## AuScHfO5 (No. 1)
ML-r²SCAN results
CBM effective mass: 2.20 mₑ